According to ML-r2SCAN+rVV10 shifted to the HSE06 gap, monoclinic AgSbI [C2/m] has an ideal solar conversion efficiency of a 0.5 micron thick PV cell without phonon-assisted absorption of 21.4 %.

At the ML-r2SCAN+rVV10 shifted to the HSE06 gap level, cubic Rb₂Se [Fm3̄m] shows an ideal solar conversion efficiency of a 0.5 micron thick PV cell without phonon-assisted absorption of 3.2 %.

According to ML-r2SCAN+U shifted to the HSE06 gap, monoclinic Ca₇Rh₂O₁₂ [C2/c] has an ideal solar conversion efficiency of a 0.5 micron thick PV cell without phonon-assisted absorption of 28.9 %.

According to ML-r2SCAN+rVV10 shifted to the HSE06 gap, orthorhombic C₁₇H₁₉IrOS [Cmmm] has an ideal solar conversion efficiency of a 0.5 micron thick PV cell without phonon-assisted absorption of 4.1 %.

At the ML-r2SCAN+U shifted to the HSE06 gap level, triclinic Li₇La₁₄Nb₇FeO₄₄ [P1̄] shows an ideal solar conversion efficiency of a 0.5 micron thick PV cell without phonon-assisted absorption of 2.2 %.

According to ML-r2SCAN+rVV10 shifted to the HSE06 gap, tetragonal Li₄Fe₂Ag₃Br₃N₂O₄ [P4̄2₁m] has an ideal solar conversion efficiency of a 0.5 micron thick PV cell without phonon-assisted absorption of 16.8 %.

According to ML-r2SCAN shifted to the HSE06 gap + spin-orbit coupling, monoclinic K₃ZnPo₂H₃Au [C2/c] has an ideal solar conversion efficiency of a 0.5 micron thick PV cell without phonon-assisted absorption of 24.2 %.

According to ML-r2SCAN shifted to the HSE06 gap, trigonal KTlSnF₆ [P3̄1c] has an ideal solar conversion efficiency of a 0.5 micron thick PV cell without phonon-assisted absorption of 0.0 %.